Surrogate-model predictions

Crystal & Space group & System & Functional & Remark & Result \\
\hline
4H-SiC & - & Mg substituting for Si in the first coordination shell of the Ni interstitial & estimated HSE06 & shallow levels aren't counted & ε(0/-1) above the valence band maximum 1.44 eV \\
cubic CaF2 & - & Ba_Ca-H_i complex & surrogate HSE06 & shallow levels aren't counted & ε(+1/-1) referenced to the valence band edge 6.05 eV \\
alpha-Al2O3 & R-3c & Si on the Al sublattice and interstitial N on neighbouring sites & ML-estimated HSE06 & shallow levels aren't counted & transition level above valence band (+3/+2) 1.04 eV \\
monoclinic ZrO2 & P21/c & Hf on Zr's site next to Zr on O's site & ML-estimated HSE06 & shallow levels aren't counted & ε(+4/+2) − E_V 3.08 eV \\
monoclinic HfO2 & - & Si_Hf-Cr_i complex & ML-HSE06 & shallow levels aren't counted & ε(0/-1) above the valence band maximum 4.55 eV \\
SiGe, ordered as zinc blende (the real alloy is random) & - & Ag on Ge's site next to a vacancy of Si & estimated HSE06 & shallow levels aren't counted & thermodynamic 0/-1 level above the valence band 0.33 eV \\
zinc-blende ZnS & F-43m & vacancy left by a missing Zn atom and Y at a site normally held by Zn on neighbouring sites & surrogate HSE06 & shallow levels aren't counted & E(+1/-1) − E_VBM 0.63 eV \\
hafnon, HfSiO4 & - & As on Hf's site next to Fe on Si's site & ML-predicted HSE06 & shallow levels aren't counted & -1/-2 charge-state transition energy above the VBM 4.01 eV \\
low quartz (SiO2) & - & Ca_Si-Ge_Si pair & surrogate HSE06 & shallow levels aren't counted & thermodynamic +2/+1 level above the valence band 0.12 eV \\
In0.5Ga0.5As, with In and Ga in alternate (001) planes (the real alloy is mostly random) & - & Fe_Ga-V_Ga pair & estimated HSE06 & shallow levels aren't counted & transition level above valence band (-1/-2) 0.36 eV \\
wurtzite AlN & - & Nb_Al-P_Al pair & ML-HSE06 & shallow levels aren't counted & thermodynamic -1/-2 level above the valence band 4.88 eV \\
Si2N2O & Cmc21 & nearest-neighbour configuration of a single Si vacancy and the Cl-on-N substitution & estimated HSE06 & shallow levels aren't counted & 0/-2 ionization level above the VBM 3.54 eV \\
bulk 2H-MoS2 & - & La on Mo's site next to O on S's site & ML-estimated HSE06 & shallow levels aren't counted & (0/-1) level measured from the valence band maximum 0.31 eV \\
wurtzite GaN & - & complex of Ag substituting for Ga and an Al atom occupying a Ga site & surrogate HSE06 & shallow levels aren't counted & thermodynamic charge transition level (0/-1) from the valence band 0.9 eV \\
HfZrO4 & Pc & nearest-neighbour configuration of Fe substituting for Zr and Be at a site normally held by Zr, an ordered alloy & estimated HSE06 & shallow levels aren't counted & (+2/+1) level measured from the valence band maximum 0.63 eV \\
β-Ga2O3 & - & nearest-neighbour configuration of Cd at a site normally held by Ga and one C atom in place of a host Ga atom & surrogate HSE06 & shallow levels aren't counted & transition level above valence band (+1/0) 1.03 eV \\
cubic In2O3 & - & first-neighbour pair formed by interstitial H and the P-on-In substitution & estimated HSE06 & shallow levels aren't counted & +3/+1 level relative to the VBM 2.05 eV \\
InGaZnO4 & P2/m & La atom occupying a Zn site next to a Fe interstitial, an ordered alloy & ML-HSE06 & shallow levels aren't counted & position of the +2/+1 level above the VBM 2.39 eV \\
BN & F-43m & Hf-on-B substitution next to the Hf-on-B substitution & ML-predicted HSE06 & shallow levels aren't counted & energy of the 0/-1 transition above the valence band top 5.27 eV \\
rutile SnO2 & P42/mnm & nearest-neighbor pair of antimony substituting for tin and boron at a tin site & surrogate HSE06 & shallow levels aren't counted & ε(+2/+1) above the valence band maximum 0.19 eV \\
zinc-blende InP & - & K_In-O_i pair & ML-predicted HSE06 & shallow levels aren't counted & transition level above valence band (0/-1) 0.61 eV \\
anatase TiO2 & - & W_Ti-Y_Ti pair & ML-predicted HSE06 & shallow levels aren't counted & +1/0 level, VBM-referenced 3.29 eV \\
rhombohedral perovskite LaAlO3 & - & nearest-neighbour pair of substitutional W on the Al site and a single H interstitial & ML-predicted HSE06 & shallow levels aren't counted & ε(+3/+2) above the valence band maximum 3.15 eV \\